Estimated by a model fitted to DFT

formula  symmetry  case  method  remark  result
Si-I  -  1NN complex of a single Pd atom replacing Si with the Pt-on-Si substitution  estimated HSE06  -  binding energy of the neutral pair 1.22 eV
monoclinic ZrO2  P21/c  Ta atom occupying a Zr site next to Ti on the Zr site  estimated HSE06  -  energy lowering upon pairing, Ta_Zr(+1) + Ti_Zr(-1) → Ta_Zr–Ti_Zr(0) 0.28 eV
ferroelectric orthorhombic HfO2  -  Cu_i interstitial beside Na replacing a Hf atom  ML-HSE06  -  pair binding energy (Na_Hf(-2) + Cu_i(+2) → Na_Hf–Cu_i(0)) 2.02 eV
4H-SiC  -  I_C–V_C complex with charge -1  ML-r2SCAN  -  kinetic barrier to long-range diffusion 4.38 eV
rhombohedral perovskite LaAlO3  -  nearest-neighbour pair of the Cd_Al substitutional defect and Ca on the Al sublattice  estimated HSE06  -  binding energy of the neutral pair 0.38 eV
sphalerite ZnSe  -  Lu on Zn's site next to interstitial Li  ML-HSE06  -  neutral complex dissociation energy -0.31 eV
antiferrodistortive SrTiO3  -  nearest-neighbour pair of the Zr-on-Ti substitution and Ge substituting for Sr  estimated HSE06  -  energy gain upon Ge_Sr(-2) + Zr_Ti(0) → Ge_Sr–Zr_Ti(-2) 0.02 eV
bixbyite Y2O3  -  first-neighbour pair formed by C on the O sublattice and an empty O lattice site  ML-predicted HSE06  -  binding energy (positive if they attract) (C_O(+2) + v_O(+2) → C_O–v_O(+4)) -0.17 eV
fluorite CaF2  -  S_F-O_i complex  surrogate HSE06  shallow levels aren't counted  -1/-3 charge-state transition energy above the VBM 5.96 eV
rock-salt MgO  -  empty O lattice site as a nearest neighbour of Cl substituting for O  ML-estimated HSE06  -  neutral binding energy 0.31 eV
β-Si3N4  -  tellurium substituting for nitrogen next to substitutional zinc on the silicon sublattice  ML-HSE06  -  binding energy (positive if they attract) (Te_N(+1) + Zn_Si(-1) → Te_N–Zn_Si(0)) 2.39 eV
zircon-type HfSiO4  -  B on Hf's site next to Br on O's site  ML-HSE06  shallow levels aren't counted  depth of the 0/-2 level below the CBM 1.47 eV
zircon-type ZrSiO4  -  complex of Ta in place of one Zr atom and substitutional Zn on the Si sublattice  ML-estimated HSE06  -  binding energy (positive if they attract) (Ta_Zr(+1) + Zn_Si(-1) → Ta_Zr–Zn_Si(0)) 0.72 eV
germanium  -  first-neighbour pair formed by a single As atom replacing Ge and the N_i defect  ML-HSE06  -  complex binding energy, As_Ge(+1) + N_i(-1) → As_Ge–N_i(0) 0.71 eV
wurtzite GaN  -  complex of an Al_Ga substitution and Zr substituting for Ga  ML-estimated HSE06  -  pair binding energy (Al_Ga(0) + Zr_Ga(+1) → Al_Ga–Zr_Ga(+1)) 0.01 eV
zincite (ZnO)  -  interstitial Cl paired with interstitial Be at nearest-neighbour distance  ML-estimated HSE06  shallow levels aren't counted  depth of the +3/+1 level below the CBM 0.31 eV
w-AlN  -  Ti on Al's site next to interstitial O  ML-estimated HSE06  shallow levels aren't counted  transition level below conduction band (+1/-1) 3.25 eV
β-Ga2O3  C2/m  phosphorus atom occupying an oxygen site beside niobium at a gallium site  estimated HSE06  shallow levels aren't counted  ε(+5/+3) − E_V 1.35 eV
zinc-blende CdTe  F-43m  Sn on the Cd sublattice immediately neighbouring a vacancy on the Cd sublattice  surrogate HSE06  -  binding energy (positive if they attract) (Sn_Cd(0) + v_Cd(-2) → Sn_Cd–v_Cd(-2)) 0.21 eV
2H-MoS2  P63/mmc  silicon at a molybdenum site beside nitrogen substituting for sulfur  surrogate HSE06  shallow levels aren't counted  transition level for -2/-3 relative to the VBM 1.36 eV
diamond  -  interstitial Fe next to interstitial Li  ML-HSE06  shallow levels aren't counted  CBM-referenced depth of ε(+1/0) 1.91 eV
Sc2O3  Ia-3  O-site F with an adjacent O vacancy, q = +3, bixbyite  ML-r2SCAN  -  diffusion barrier 1.08 eV
Hf0.5Zr0.5O2 in hafnia's polar orthorhombic form, with Hf and Zr in alternate (001) planes  -  interstitial K atom immediately neighbouring Na at a site normally held by Zr  ML-HSE06  shallow levels aren't counted  E(0/-2) − E_VBM 1.44 eV
2H-WS2  P63/mmc  Nb occupying one W site with an interstitial Co atom as its nearest neighbour  estimated HSE06  -  pair binding energy at total charge 0 0.59 eV
bixbyite In2O3  Ia-3  N on the O sublattice and one Mn atom in place of a host In atom side by side  surrogate HSE06  -  Fermi-level-dependent binding energy at the conduction band's bottom 0.15 eV
cuprite Cu2O  -  Ga on the Cu sublattice adjacent to Ga occupying one Cu site  estimated HSE06  shallow levels aren't counted  +2/+1 ionization level above the VBM 0.96 eV
alpha-quartz GeO2  P3121  F_O-Mg_Ge complex  estimated HSE06  -  stabilization energy of the pair in F_O(+1) + Mg_Ge(+1) → F_O–Mg_Ge(+2) 1.11 eV
2H-WSe2  P63/mmc  Ga in place of one Se atom paired with interstitial Be  estimated HSE06  -  fixed-charge binding energy for Ga_Se(-2) + Be_i(+1) → Ga_Se–Be_i(-1) 1.59 eV
anatase TiO2  -  -6 state of the Zn_Ti–V_Ti complex  estimated r2SCAN  -  kinetic barrier to long-range diffusion 2.02 eV
zinc-blende SiGe  -  Cu in place of one Ge atom paired with Sb on the Si site, an ordered alloy  ML-predicted HSE06  shallow levels aren't counted  transition level above valence band (-1/-2) 0.72 eV
CuAu-I ordered InGaAs2  P-4m2  Sn_In-Be_i pair, an ordered alloy  ML-HSE06  -  binding energy (positive if they attract) (Sn_In(+1) + Be_i(+2) → Sn_In–Be_i(+3)) -0.75 eV
alpha-quartz SiO2  P3221  one As atom in place of a host Si atom next to P at a site normally held by O  estimated HSE06  shallow levels aren't counted  ε(+3/+2) referenced to the valence band edge 0.31 eV